Estimated by a model fitted to DFT

| Compound | Case | Functional | E_b (isolated defects minus complex) for C_{N} (q = 0) + Si_{B} (q = +1) -> (C_{N}-Si_{B}) (q = +1) [eV] |
|---|---|---|---|
| hexagonal boron nitride | Si–C complex (Si_{B}–C_{N}) | estimated HSE06 | 0.16 |